Properties predicted by machine learning for real and hypothetical materials (not simulated directly)

We ran ML-r2SCAN, quasi-harmonic to first order on ScCu2 in Fd-3m and found that its mean linear thermal expansion at 300 K by r2SCAN is 14 10⁻⁶/K. When La3Th3AsO13 in R3 is calculated with ML-r2SCAN, quasi-harmonic to first order, the mean linear thermal expansion at 300 K by r2SCAN is 8 10⁻⁶/K.